Every entry in this file is a machine-learned estimate of what the listed functional would return, not a calculated or measured result. Some random noise has been added.

The ML-estimated HSE06 number for the pairing energy for neutral defects (positive means attraction) of a La vacancy paired with a Fe atom occupying a La lattice site in rhombohedral lanthanum aluminate (R-3c) is -0.7 eV.
With exchange and correlation described by ML-estimated HSE06, the binding energy Eb for neutral defects (energy cost of separating the pair) for the La-Hf pair (La_{Ge}–Hf_{Si}) in zinc-blende SiGe (No. 216, long-range-ordered alloy) is 2.5 eV.
ML-estimated r2SCAN puts the solute segregation energy (energy with the dopant at its preferred interface site less that with it in the semiconductor) for sulfur occupying one Si site at the junction of LaSn₃ and SiGe (110) (remark: an idealized interface) at about -3.0 eV.
The ML-estimated r2SCAN functional places the solute segregation energy (energy with the dopant at its preferred interface site less that with it in the semiconductor) for an interstitial sulfur atom located at the Si (110)/Re boundary (remark: an idealized interface) at -2.1 eV.
